Values estimated by a neural network for known or invented materials

* rhombohedral MgHf2Ta2N5 (space group R-3m, no. 166): ML-hybrid DFT (HSE06) estimated bandgap 0.00 eV